compound; space group; functional; F_vib(1000 K) [meV atom⁻¹]
Ca2CdMoO6; P21/c; ML-r2SCAN; -247
CdSiP2; I-42d; ML-r2SCAN+rVV10; -302
potassium lithium vanadium chloride (K2LiVCl6); C2/m; ML-r2SCAN+U; -431
sodium gadolinium telluride (NaGdTe2); Fd-3m; ML-r2SCAN+rVV10; -512
Sc-In compound Sc2In5; P4/mbm; ML-r2SCAN; -478
ordered Ba0.25Sr0.75O; Cmmm; ML-r2SCAN; -351
YSc(PO4)I2; P2_1/c; ML-r2SCAN+U; -278
iron magnesium fluoride (FeMg2F6); P-1; ML-r2SCAN+U+rVV10; -243
La2Yb2ZnSi2O10; C2/c; ML-r2SCAN+U; -241
Ba4GeH4; C2/m; ML-r2SCAN+rVV10; -328
Ag4MnSn2Po7; Cc; ML-r2SCAN; -597
Sc2Pd2In; P4/mbm; ML-r2SCAN; -447
chromium fluoride (CrF3); R-3; ML-r2SCAN+U+rVV10; -215
strontium chromium vanadium fluoride (SrCrVF6); P312; ML-r2SCAN+U; -297
Li2PO2I; Cmc2_1; ML-r2SCAN; -251
calcium europium ruthenium oxide (Ca2EuRuO6); P2_1/c; ML-r2SCAN; -245
strontium magnesium tin oxide (SrMg7Sn3O14); Cmc2_1; ML-r2SCAN; -193
cubic NaClO3; -; ML-r2SCAN; -250
LuAlO2F2; C2/c; ML-r2SCAN; -204
sodium oxide (Na2O); Pnma; ML-r2SCAN; -304
Co2(HPO3)3; P6_3/m; ML-r2SCAN; -101
Zn2InGaAg2Se6; C2/c; ML-r2SCAN+rVV10; -472
calcium lithium oxide (Ca6LiO8); Fm-3m; ML-r2SCAN; -249
Pb2UO2(VO4)2; P-1; ML-r2SCAN; -278